Li2CeCl6 (No. 166), temp. 300 K by ML-DFT-r2SCAN -> lattice thermal conductivity κl in the absence of isotopic disorder 1.18 W/m-K
Na4GaAl2Si3O12Br (No. 9) by ML-DFT-r2SCAN -> r2SCAN-BTE orientationally averaged lattice thermal conductivity at 300 K in the isotopically pure limit 2.77 W/m-K
KGeB3 (No. 63), temperature: 300 by ML-DFT-r2SCAN -> r2SCAN-BTE orientationally averaged lattice thermal conductivity at 300 K in the isotopically pure limit 18.1 W/m-K
SrCaTaMoN5 (No. 36), temp. 300 K by ML-DFT-r2SCAN -> lattice thermal conductivity κl in the absence of isotopic disorder 4.2 W/m-K
Lu14PtC7I16 (Cmmm), at 300 K by ML-r2SCAN+rVV10 -> lattice thermal conductivity κl in the absence of isotopic disorder 1.48 W/m-K
LiMgInF6 (No. 102), temperature: 300 by ML-DFT-r2SCAN -> r2SCAN-BTE orientationally averaged lattice thermal conductivity at 300 K in the isotopically pure limit 3.7 W/m-K
NbSe2I2 (No. 12), temperature: 300 by ML-r2SCAN+rVV10 -> r2SCAN-BTE orientationally averaged lattice thermal conductivity at 300 K in the isotopically pure limit 2.76 W/m-K
BaSrSc2Cl10 (No. 139), temp. 300 K by ML-DFT-r2SCAN -> lattice thermal conductivity κl in the absence of isotopic disorder 0.77 W/m-K
PdTeSCl (No. 2) by ML-r2SCAN+rVV10 -> r2SCAN-BTE orientationally averaged lattice thermal conductivity at 300 K in the isotopically pure limit 2.72 W/m-K
Sc2GaVO6 (No. 166), temp. 300 K by ML-r2SCAN+U -> lattice thermal conductivity κl in the absence of isotopic disorder 9.3 W/m-K
InGa2Se4 (Cc), at 300 K by ML-r2SCAN+rVV10 -> lattice thermal conductivity κl in the absence of isotopic disorder 0.61 W/m-K
GaAl3N4 (No. 12), temp. 300 K by ML-DFT-r2SCAN -> lattice thermal conductivity κl in the absence of isotopic disorder 115 W/m-K
zinc gallium sulfide (ZnGa2S4) (No. 82) by ML-r2SCAN+rVV10 -> r2SCAN-BTE orientationally averaged lattice thermal conductivity at 300 K in the isotopically pure limit 15.5 W/m-K
NbOF3 (Pc), at 300 K by ML-r2SCAN+rVV10 -> lattice thermal conductivity κl in the absence of isotopic disorder 2.26 W/m-K
Hf5Ta2CoSiN12 (P21/c), at 300 K by ML-DFT-r2SCAN -> lattice thermal conductivity κl in the absence of isotopic disorder 4.7 W/m-K
Li3MnSbO6 (No. 5), temp. 300 K by ML-r2SCAN+U -> lattice thermal conductivity κl in the absence of isotopic disorder 6.7 W/m-K
RbLiCuAuS2 (C2/m), at 300 K by ML-r2SCAN+rVV10 -> lattice thermal conductivity κl in the absence of isotopic disorder 1.10 W/m-K
Sr4Hf5Si4O22 (No. 12), temp. 300 K by ML-DFT-r2SCAN -> lattice thermal conductivity κl in the absence of isotopic disorder 3.01 W/m-K
B2SO6 (No. 14), temp. 300 K by ML-r2SCAN+rVV10 -> lattice thermal conductivity κl in the absence of isotopic disorder 5.3 W/m-K
SnSeS (No. 14), temp. 300 K by ML-r2SCAN+rVV10 -> lattice thermal conductivity κl in the absence of isotopic disorder 1.31 W/m-K
Mg4BeS5 (No. 36), temperature: 300 by ML-r2SCAN+rVV10 -> r2SCAN-BTE orientationally averaged lattice thermal conductivity at 300 K in the isotopically pure limit 15.0 W/m-K
Zn2Cd2Te3Se (No. 5), temp. 300 K by ML-r2SCAN+rVV10 -> lattice thermal conductivity κl in the absence of isotopic disorder 4.8 W/m-K
Ca5NbN5 (No. 57), temp. 300 K by ML-DFT-r2SCAN -> lattice thermal conductivity κl in the absence of isotopic disorder 4.2 W/m-K
La2ScSn3As3H3N3 (No. 143), temperature: 300 by ML-DFT-r2SCAN -> r2SCAN-BTE orientationally averaged lattice thermal conductivity at 300 K in the isotopically pure limit 4.9 W/m-K
Ca4SnH4 (No. 2) by ML-r2SCAN+rVV10 -> r2SCAN-BTE orientationally averaged lattice thermal conductivity at 300 K in the isotopically pure limit 2.68 W/m-K
Ba2Li2TaS5 (No. 12), temp. 300 K by ML-DFT-r2SCAN -> lattice thermal conductivity κl in the absence of isotopic disorder 1.99 W/m-K
Cs6Sc8O15 (No. 12), temp. 300 K by ML-DFT-r2SCAN -> lattice thermal conductivity κl in the absence of isotopic disorder 2.38 W/m-K
Ti3Cu2SiHg2SeS9 (No. 1), temp. 300 K by ML-DFT-r2SCAN -> lattice thermal conductivity κl in the absence of isotopic disorder 0.95 W/m-K
KFeSeS (No. 5), temp. 300 K by ML-r2SCAN+rVV10 -> lattice thermal conductivity κl in the absence of isotopic disorder 1.10 W/m-K
InPS (P213), at 300 K by ML-DFT-r2SCAN -> lattice thermal conductivity κl in the absence of isotopic disorder 2.28 W/m-K
Zn2Si9S20 (I-42m), temperature: 300 by ML-DFT-r2SCAN -> r2SCAN-BTE orientationally averaged lattice thermal conductivity at 300 K in the isotopically pure limit 2.24 W/m-K
Na2MoTeO7 (No. 40), temp. 300 K by ML-DFT-r2SCAN -> lattice thermal conductivity κl in the absence of isotopic disorder 1.43 W/m-K